Surrogate-model predictions

Formula; Symmetry; Case; Method; Result
monoclinic hafnia; P2₁/c; complex of a K-for-Hf substitution and a Zr-for-Hf substitution; surrogate HSE; pair binding energy (Fermi level at the conduction band minimum, energy released on pairing) -0.04 eV
wurtzite GaN; P63mc; Ge on Ga's site next to Hf on Ga's site; ML-estimated HSE; pair binding energy (Ge_Ga• + Hf_Ga• + 2 e⁻ -> (Ge_Ga–Hf_Ga)×, energy released on pairing) -0.43 eV
bixbyite In2O3; Ia-3; Mn on In's site next to W on In's site; ML-HSE; pair binding energy (Mn_In× + W_In••• -> (Mn_In–W_In)•••, energy released on pairing) 0.24 eV
α-aluminum oxide; R-3c; complex of a Sc-for-Al substitution and a Se-for-O substitution; surrogate HSE; pair binding energy (Sc_Al× + Se_O× -> (Sc_Al–Se_O)×, energy released on pairing) 0.16 eV
monoclinic gallium(III) oxide; -; complex of an In-for-Ga substitution and a Re-for-Ga substitution; ML-estimated HSE; pair binding energy (Fermi level at the host's own trapped hole's level, energy released on pairing) -0.85 eV
baddeleyite (zirconium dioxide); -; complex of an Al-for-Zr substitution and a S-for-O substitution; ML-HSE; pair binding energy (Al_Zr′ + S_O•••• -> (Al_Zr–S_O)•••, energy released on pairing) 3.21 eV
4H-silicon carbide; -; complex of an As-for-Si substitution and interstitial Mn; estimated HSE; pair binding energy (As_Si• + Mnᵢ′ -> (As_Si–Mnᵢ)×, energy released on pairing) 0.58 eV
wurtzite AlN; P63mc; C on Al's site next to Mn on Al's site; ML-predicted HSE; pair binding energy (neutral pair from neutral constituents, energy released on pairing) 2.81 eV
alpha-quartz silica; P3₂21; complex of interstitial Fe and an O self-interstitial; estimated HSE; pair binding energy (Feᵢ× + Oᵢ′′ -> (Feᵢ–Oᵢ)′′, energy released on pairing) 0.66 eV